# Machine-learning estimates for materials that may not exist (not first-principles results)

crystal & symmetry & case & theory & remark & result \\
\hline
Re (0001) deposited on tetragonal zirconia-type HfO₂ (001) & - & - & ML-r2SCAN+rVV10 & this method failed a lab check & work of separation 1.56 J m⁻² \\
monolayer PtSe2 on CoSi2(111) & - & - & ML-r2SCAN+rVV10 with HSE06 band edges & this method failed a lab check & n-type barrier height 0.89 eV \\
SrCPH₆I₃ & Pm & (100) surface & ML-r2SCAN+rVV10 & - & specific surface energy 0.17 J m⁻² \\
P6₃/mmc BN (0001) grown on Fd-3m MgSc₂S₄ (110), fit 2 & - & - & ML-r2SCAN+rVV10 with HSE06 band edges & - & valence band discontinuity ΔEv (positive if higher in the film) -0.14 eV \\
Ba3Ga2O6 & I4/mmm & - & ML-r²SCAN & - & static dielectric constant 17.8 \\
amorphous La65Al20Cu15 oxide & - & - & ML-r2SCAN+rVV10 & a learned potential made the glass & energy of formation -3.34 eV per atom \\
LaGd(PO4)2 & I-4m2 & (001) surface, from the bulk band edges & ML-r²SCAN & - & IP 7.65 eV \\
PtIn₂ on a Si (111) substrate & - & - & ML-r2SCAN with HSE06 band edges & this method failed a lab check & n-type barrier height 0.74 eV \\
Cr₅La₁₈MnO₃₆ & P-1 & - & ML-r2SCAN+U & - & predicted bandgap 1.55 eV \\
Gd₉LaN₃Nb₃O₂₁ & C2/m & - & ML-r2SCAN+rVV10 & - & K0 149 GPa \\
melt-quenched amorphous Ge₃₇Sb₁₅S₄₈ (at.%) & - & - & ML-HSE & a learned potential made the glass & predicted band gap excluding tail states 1.89 eV \\
Zr3SiO8 & I-42m & neutral O vacancy, O-rich & ML-r²SCAN & - & ΔEf 6.22 eV \\
1L ZrS₃ on an Al (100) electrode & - & - & ML-r2SCAN+rVV10 with HSE06 band edges & this method failed a lab check & n-type barrier height 0.11 eV \\
RhZn₃ & R-3m & (0001) surface & ML-RPBE & - & *COOH adsorption energy ΔE from RPBE -0.33 eV \\
MgNi₃O₄ & Pm-3n & (100) surface, from the bulk band edges & ML-r2SCAN+U & - & IP 4.28 eV \\
P-3m1 Pr₂O₂Se (0001) grown on R-3m RbTmS₂ (0001), fit 3 & - & - & ML-r2SCAN+rVV10 with HSE06 band edges & 4f levels left out & valence band discontinuity ΔEv (positive if higher in the film) -2.31 eV \\